Surrogate-model predictions

formula  symmetry  system  theory  remark  result
monoclinic HfO$_2$  -  Ag at the Hf position complexed with S at the O position  ML-estimated HSE06  shallow levels aren't counted  (3+/+) charge transition level above the VBM 1.62 eV
anatase TiO$_2$  I4$_1$/amd  Ga at the Ti position complexed with W at the Ti position  ML-estimated HSE06  -  binding energy of the complex for neutral defects (isolated defects minus complex) 3 eV
theta-Al$_2$O$_3$  -  Zn at the Al position complexed with Zr at the Al position  ML-predicted HSE06  -  binding energy of the complex for E$_F$ at midgap (isolated defects minus complex) 0.69 eV
HfZrO4  Pc  Al on Hf's site next to Sr on Hf's site, an ordered alloy  surrogate HSE06  shallow levels aren't counted  (-/3-) charge transition level above the VBM 1.85 eV